ML estimates for possibly hypothetical materials:

Task: estimate the ML-r²SCAN result for amorphous lanthanum silicon oxide (Si/(La+Si) = 0.47) (remark: a learned potential made the glass).
Answer: formation energy -3.39 eV/atom

Task: estimate the ML-r²SCAN result for monoclinic Sr3Pt4Si2 in C2/m.
Answer: formation energy -1.00 eV/atom

Task: estimate the ML-r2SCAN+rVV10 result for Im-3m Na(110) on I4/mcm Ba3SiO5(001) (remark: this method failed a lab check).
Answer: work of separation 0.58 J/m²

Task: estimate the ML-HSE06 with spin-orbit coupling where it matters, averaged at 300 K, over all directions result for trigonal Li2BaSrAsP in P3m1.
Answer: mean hole mass in HSE06 0.50 mₑ

Q: What does ML-HSE give for a Te(Cd) center in cubic Cd8TeSe7 in F-43m (remark: further charges may be stable)?
A: The transition level above valence band (0/-1) is 1.51 eV.

Task: estimate the ML-r2SCAN+rVV10 with HSE06 band edges result for P63mc BeO(10-10)/P-3c1 Mg4Ta2O9(0001).
Answer: valence offset (film less substrate) -0.69 eV

Task: estimate the ML-r2SCAN+rVV10 result for monoclinic C13H14CdCl2N2 in P2/c.
Answer: hole mass 4.3 m_e

Q: What does ML-r2SCAN+rVV10 give for amorphous gallium zinc tin oxide (Zn/(Ga+Zn+Sn) = 0.39, Sn/(Ga+Zn+Sn) = 0.05) (remark: a learned potential made the glass)?
A: The Young's modulus is 104 GPa.

Task: estimate the ML-r2SCAN with HSE06 band edges result for O vacancy in LiH2PO2 in C2/m (remark: further charges may be stable).
Answer: transition level above valence band (+1/0) 2.07 eV

Task: estimate the ML-r²SCAN result for amorphous Mo47N37Ti16 (remark: a learned potential made the glass; the modulus is about 15% above a fully relaxed glass's).
Answer: Young's modulus 216 GPa

Task: estimate the ML-r²SCAN result for orthorhombic CrCu4F7 in Imm2 (remark: without LO-TO splitting).
Answer: highest zone-center phonon frequency 578 cm-1

Task: estimate the ML-r²SCAN result for the crystalline Pt3WN4–a-ZrO2 interface, interfacial oxygen 7 nm⁻² (remark: a learned potential made the glass).
Answer: unrelaxed work of separation 3.24 J/m²

Q: What does ML-r²SCAN give for TiMoGaP in R-3m?
A: The estimated band gap is 0.00 eV.

Q: What does ML-r²SCAN give for crystalline MoCaN2 on amorphous HfO2 with 4.5 O/nm² between them (remark: a learned potential made the glass; this method failed a lab check)?
A: The effective work function is 4.41 eV.

Task: estimate the ML-r2SCAN+rVV10 result for the (01-15) face of rhombohedral Na4Sc3AsS8 in R-3m (from the bulk band edges).
Answer: ionization energy 5.14 eV

Task: estimate the ML-r2SCAN with HSE06 band edges result for a v(Al) center in tetragonal MgInAlTe4 in I-4 (growth conditions most conducive to defect formation) (remark: further charges may be stable).
Answer: formation energy with Fermi level in mid gap 1.81 eV

Task: estimate the ML-HSE result for Na2PbO2 in P-1.
Answer: estimated band gap 2.77 eV

Q: What does ML-r²SCAN give for the Ag host with Pb solute at T = 800 K?
A: The free energy of segregation to grain boundaries is -0.28 eV.

Task: estimate the ML-HSE result for triclinic RbSn2VF8 in P-1.
Answer: electronic permittivity 2.67

Q: What does ML-r²SCAN give for the (001) surface of LiCa3P2H in Pnma?
A: The surface energy is 0.76 J/m2.

Q: What does ML-r2SCAN+rVV10 give for rhombohedral Ca3Pm3TlGeN2 in R-3m?
A: The bulk modulus is 74 GPa.

Q: What does ML-r²SCAN give for a neutral v(Ga) center in hexagonal YPd3Ga2 in P63/mmc (Ga-rich chemical potentials)?
A: The formation energy is 1.82 eV.

Task: estimate the ML-r²SCAN result for TlAsMoO6 in P312.
Answer: estimated band gap 1.10 eV

Q: What does ML-r²SCAN give for a-SiAlTaON (29.5 at.% Si, 4.8 at.% Al, 3 at.% Ta, 40.8 at.% O and 21.9 at.% N) (remark: a learned potential made the glass)?
A: The formation energy is -2.18 eV/atom.

Task: estimate the ML-r²SCAN result for NiAg6F12 in Fd-3m.
Answer: plasma frequency 0.85 eV

Q: What does ML-RPBE give for the (111) face of orthorhombic SnB in Cmcm?
A: The adsorption energy of OH by RPBE is -0.53 eV.

Task: estimate the ML-r²SCAN result for matlockite-type PbBrF (remark: without LO-TO splitting).
Answer: highest zone-center phonon frequency 274 cm-1

Q: What does ML-r2SCAN+rVV10 give for the NiAl(110)/Pd-terminated PdCoO2(0001) interface (remark: this method failed a lab check)?
A: The work of separation is 4.77 J/m².

Q: What does ML-r2SCAN+rVV10 give for a-Ga-Se-Te-Zn (18 at.% Se, 7 at.% Te and 4 at.% Zn, balance Ga) (remark: a learned potential made the glass)?
A: The formation energy is -0.12 eV/atom.

Task: estimate the ML-r2SCAN with HSE06 band edges result for GdB6 deposited on Ge(111) (remark: this method failed a lab check; 4f levels left out).
Answer: electron barrier 0.45 eV

Task: estimate the ML-r²SCAN result for the (11-26) surface of CsLaSe2 in R-3m.
Answer: ionization energy 4.44 eV

Q: What does ML-r2SCAN+rVV10 with HSE06 band edges give for the Cmcm ZrSi(001)/Cmc21 Ag2GeS3(110) interface (remark: this method failed a lab check)?
A: The electron barrier is 0.47 eV.